However they are worded, all statements below give machine-learned estimates of the named method's results, not calculations or measurements. Some random noise has been added.

Evaluating the pair binding energy (neutral pair from neutral constituents, positive means attraction) for Bi on Ti's site next to interstitial Li in rutile TiO2 (P42/mnm) with ML-HSE gives 0.7 eV.
The short answer is that the ML-HSE binding energy E_b (neutral defects, positive means attraction) for a palladium dopant on a scandium site paired with a phosphorus dopant on a scandium site in C-type scandium sesquioxide is 1.5 eV.
For the association energy (energy released on pairing) for neutral pair from neutral constituents of an Al_Ga-Co_Ga pair in beta-gallium sesquioxide (#12), ML-HSE yields 0.9 eV.
ML-HSE puts the association energy (neutral defects, energy released on pairing) for Ta on Zr's site next to interstitial Au in ZrSiO4 (I41/amd) at 3.1 eV.
Entry for an extra ruthenium atom on the monolayer immediately neighbouring tin occupying one Te site in 1L MoTe$_{2}$: ML-HSE pair binding energy (neutral charge states, negative if unbound) = 1.4 eV.
We report the ML-HSE binding energy Eb (positive = bound) for neutral pair from neutral constituents for the complex formed by Na on the Ti site and a Ta interstitial in tetragonal strontium titanate (I4/mcm, tetragonal) as 6.6 eV.
The ML-HSE value of the binding energy (positive if they attract) (between neutral defects) for a vacancy of La next to Sc on La's site in hexagonal La2O3 (P-3m1) is -0.1 eV.
ML-HSE | a Sn vacancy defect adjacent to Sn-site Sr in α-SnO (P4/nmm, No. 129) | E_b (energy cost of separating the pair) for neutral pair from neutral constituents | 0.7 eV
ML-HSE puts the Eb (> 0 is attractive) for neutral pair from neutral constituents for a vacancy–rhenium defect pair (Vac_Hf–Re_Zr) in monoclinic ordered Hf0.5Zr0.5O2 (Pc, #7, an ordered alloy) at 2.76 eV.
For a system consisting of an adsorbed sodium atom next to magnesium occupying one Mo site in 1L MoS$_{2}$ (remark: all defects neutral), the ML-HSE defect-defect binding energy is about 2.63 eV.
For reference, the ML-HSE defect-pair binding energy for the 1NN complex of the silicon-on-Se substitution with one cobalt atom adsorbed on the sheet in 1L WSe$_{2}$ (remark: all defects neutral) is 2.31 eV.
For Au on B's site next to interstitial vanadium in h-BN (P63/mmc), the pairing energy for neutral pair from neutral constituents (positive = bound) expected from ML-HSE is about 6.20 eV.
For a Zr dopant on a Si site next to a Hf vacancy in zircon-type HfSiO₄, the ML-HSE binding energy of the complex (positive if bound) for neutral pair from neutral constituents is 2.9 eV.
